Surrogate-model predictions

## bulk hexagonal BN, Cl on the N site paired with a N vacancy, q = +3
estimated r2SCAN results
hopping barrier for long-range diffusion: 5.17 eV

## Si (Fd-3m), vacancy-assisted In on Si sites (with V_Si) [+1], diamond-cubic
ML-predicted r2SCAN results
long-range migration barrier: 2.06 eV

## C (Fd-3m), As migration by the vacancy mechanism, diamond-cubic, on C's site, paired with a vacancy of C, charge +1
ML-predicted HSE06 results
migration enthalpy: 8.33 eV

## zinc-blende InP, interstitial Pt atoms in the 0 charge state
ML-estimated HSE06 results
migration barrier: 0.7 eV

## wurtzite ZnO, Nb_Zn–V_Zn complex in charge state -1
ML-r2SCAN results
migration barrier: 1.52 eV

## HfZrO4, Mn on interstitial sites in the 0 charge state, ordered ferroelectric
ML-predicted r2SCAN results
migration enthalpy: 1.86 eV

## LiTaO3, As in interstitial configuration [+5], rhombohedral
ML-r2SCAN results
diffusion barrier: 2.91 eV

## HfO2, W atom at an interstitial site [+3], monoclinic
ML-estimated r2SCAN results
migration enthalpy: 2.76 eV

## La2O3 (P-3m1), interstitial zirconium diffusion, hexagonal, charge +4
ML-predicted HSE06 results
migration barrier: 1.76 eV

## GeO2 (P3121), H on interstitial sites with charge -1, α-quartz
ML-estimated r2SCAN results
diffusion barrier: 0.88 eV

## Si2N2O, Fe on interstitial sites [+1], orthorhombic
ML-r2SCAN results
kinetic barrier to long-range diffusion: 0.46 eV

## SnO, Te_O + V_O complex with charge +2, tetragonal
ML-predicted HSE06 results
hopping barrier for long-range diffusion: 1.9 eV